Estimates for ideal, clean interfaces

LiZn (111) covered by cubic NbN (100) was studied in ML-predicted r²SCAN+rVV10, where its interfacial work of separation equals 1.46 J m-2.
Pm-3m Cu3Au(100) on Im-3m K(100) was studied in ML-predicted r²SCAN+rVV10, where its interfacial work of separation equals 1.18 J m-2.
Within ML-predicted r²SCAN+rVV10, Au (111) on fluorite-type BaF2 (110) (remark: this method failed a lab check: a work of adhesion's change between two substrates) is found to have an interfacial work of separation of 0.39 J m-2.
NiCl2 (0001) covered by Sm (0001) was studied in ML-predicted r²SCAN+rVV10 (remark: this method failed a lab check: work of separation), where its interfacial work of separation equals 1 J m-2.
CuAlS2 (110) covered by hexagonal Co (0001) was studied in ML-predicted r²SCAN+rVV10 (remark: this method failed a lab check: work of separation), where its interfacial work of separation equals 1.64 J m-2.
Fm-3m Ir(100) on C2/m TaSb2(10-1) was studied in ML-predicted r²SCAN+rVV10, where its interfacial work of separation equals 3.17 J m-2.
Within ML-predicted r²SCAN+rVV10, PrMg (111) covered by MnPt (101) is found to have an interfacial work of separation of 3.01 J m-2.
Within ML-predicted r²SCAN+rVV10, Ba2NF (0001) covered by TaO2 (110) (remark: this method failed a lab check: work of separation) is found to have an interfacial work of separation of 1.71 J m-2.
Y3TaO7 (010) covered by CaWO4 (001) was studied in ML-predicted r²SCAN+rVV10, where its interfacial work of separation equals 1.16 J m-2.
R-3m LiCoO2(10-14) on Fddd Sc2Se3(001) was studied in ML-predicted r²SCAN+rVV10, where its interfacial work of separation equals 0.77 J m-2.
WC (10-11) covered by DyH2 (110) was studied in ML-predicted r²SCAN+rVV10, where its interfacial work of separation equals 2.78 J m-2.
Xe (100) covered by Ag (111) was studied in ML-predicted r²SCAN+rVV10 (remark: this method failed a lab check: work of separation), where its interfacial work of separation equals 0.22 J m-2.